ML estimates for real and hypothetical materials (not first-principles results):

We ran ML-DFT-r2SCAN on LaMg2Ge2Pd2Au3 [P4/mmm] and found that its plasma energy ħω_p is 5.2 eV.
When Ga3MnS8 [R-3m] is calculated with ML-r²SCAN+rVV10, the plasma energy ħω_p is 1.4 eV.
When Y5SiGa4 [P4/mmm] is calculated with ML-DFT-r2SCAN, the plasma energy ħω_p is 3.5 eV.
When CaBi2 [Cmcm] is calculated with ML-r²SCAN+rVV10, the plasma energy ħω_p is 5.0 eV.
When Ti2CrSb [P42/mmc] is calculated with ML-DFT-r2SCAN, the plasma energy ħω_p is 2.4 eV.
When BaRh2Ga2 [I4/mmm] is calculated with ML-DFT-r2SCAN, the plasma energy ħω_p is 2.5 eV.
When Ni3Si5P [P3m1] is calculated with ML-DFT-r2SCAN, the plasma energy ħω_p is 5.0 eV.
We ran ML-DFT-r2SCAN on Zr2Bi3Pd [P3_221] and found that its plasma energy ħω_p is 2.8 eV.
When Re2IrB6 [P-62m] is calculated with ML-DFT-r2SCAN, the plasma energy ħω_p is 4.5 eV.
When SrP4As3 [P4/mmm] is calculated with ML-DFT-r2SCAN, the plasma energy ħω_p is 3.5 eV.
We ran ML-DFT-r2SCAN on Sc7In9Pt2Se6 [Pmmm] and found that its plasma energy ħω_p is 2.9 eV.
When TiFe2Co [Pmm2] is calculated with ML-DFT-r2SCAN, the plasma energy ħω_p is 4.0 eV.
We ran ML-DFT-r2SCAN on La3GeSi [I-43m] and found that its plasma energy ħω_p is 1.5 eV.
When MnFe4Ge3 [P-3] is calculated with ML-DFT-r2SCAN, the plasma energy ħω_p is 3.1 eV.
When Y2FeSn5Ir3Pd [Cmc2_1] is calculated with ML-DFT-r2SCAN, the plasma energy ħω_p is 2.6 eV.
We ran ML-DFT-r2SCAN on Ag8BiTe6 [R-3] and found that its plasma energy ħω_p is 2.1 eV.
When SnS [Pmmm] is calculated with ML-DFT-r2SCAN, the plasma energy ħω_p is 1.6 eV.
We ran ML-DFT-r2SCAN on In6RuTe2 [P-62m] and found that its plasma energy ħω_p is 3.2 eV.
When Sr6Pd2Pt [Pnnm] is calculated with ML-DFT-r2SCAN, the plasma energy ħω_p is 2.0 eV.
We ran ML-DFT-r2SCAN on Ca7ZrTi7Al8SiSb8 [Pmmm] and found that its plasma energy ħω_p is 2.2 eV.
When Ni3Hg [Pmmn] is calculated with ML-DFT-r2SCAN, the plasma energy ħω_p is 4.5 eV.
We ran ML-DFT-r2SCAN on ScZrAuIn [F-43m] and found that its plasma energy ħω_p is 3.5 eV.
We ran ML-DFT-r2SCAN on BaLaMg4 [F-43m] and found that its plasma energy ħω_p is 2.9 eV.
We ran ML-r²SCAN+rVV10 on MgGe2Se5 [I4/mmm] and found that its plasma energy ħω_p is 2.0 eV.